Surrogate-model predictions for materials that may not exist:

According to ML-r2SCAN+rVV10, amorphous Ga42Sb21Te37 (remark: a learned potential made the glass) has an average atomic coordination of 3.5.
At the ML-r2SCAN+rVV10 level, amorphous Ta-Se-Sb-Sn (28 at.% Se, 27 at.% Sb and 17 at.% Sn, balance Ta) (remark: a learned potential made the glass) shows an average atomic coordination of 5.8.
At the ML-r2SCAN+rVV10 level, amorphous Te-As-Ge (31 at.% As and 23 at.% Ge, balance Te) (remark: a learned potential made the glass) shows an average atomic coordination of 2.8.
At the ML-r2SCAN+rVV10 level, amorphous Te-Sn-Se (42 at.% Sn and 6 at.% Se, balance Te) (remark: a learned potential made the glass) shows an average atomic coordination of 3.0.
According to ML-r2SCAN+rVV10, amorphous Y-Si-Se (19 at.% Si and 16 at.% Se, balance Y) (remark: a learned potential made the glass) has an average atomic coordination of 10.1.
At the ML-r2SCAN+rVV10 level, amorphous Te30In70 (remark: a learned potential made the glass) shows an average atomic coordination of 4.2.
At the ML-r2SCAN+rVV10 level, amorphous S-Ti-Ga (43 at.% Ti and 7 at.% Ga, balance S) (remark: a learned potential made the glass) shows an average atomic coordination of 7.3.
At the ML-r2SCAN+rVV10 level, amorphous Sb-S-Pb (33 at.% S and 26 at.% Pb, balance Sb) (remark: a learned potential made the glass) shows an average atomic coordination of 3.5.
At the ML-r²SCAN level, amorphous Co-Pt-B-Ta (33 at.% Pt, 27 at.% B and 6 at.% Ta, balance Co) (remark: a learned potential made the glass) shows an average atomic coordination of 11.3.
According to ML-r2SCAN+rVV10, amorphous Sb7Ge20Te68S5 (remark: a learned potential made the glass) has an average atomic coordination of 2.6.
At the ML-r2SCAN+rVV10 level, amorphous Si0.256B0.561C0.183:H (18 at.% H, 1.909 g/cc) (remark: a learned potential made the glass; the potential biases the coordination) shows an average atomic coordination of 4.7.
At the ML-r²SCAN level, amorphous Ni-W-B (28 at.% W and 10 at.% B, balance Ni) (remark: a learned potential made the glass) shows an average atomic coordination of 12.1.
At the ML-r²SCAN level, amorphous Nb-P-Zr-B (26 at.% P, 9 at.% Zr and 7 at.% B, balance Nb) (remark: a learned potential made the glass) shows an average atomic coordination of 11.5.
According to ML-r²SCAN, amorphous Co-P-B (13 at.% P and 9 at.% B, balance Co) (remark: a learned potential made the glass) has an average atomic coordination of 12.0.
At the ML-r2SCAN+rVV10 level, amorphous Se-Ag-Al-In (27 at.% Ag, 24 at.% Al and 15 at.% In, balance Se) (remark: a learned potential made the glass) shows an average atomic coordination of 5.5.
At the ML-r2SCAN+rVV10 level, amorphous Ge43Si20As11Te26 (remark: a learned potential made the glass) shows an average atomic coordination of 3.4.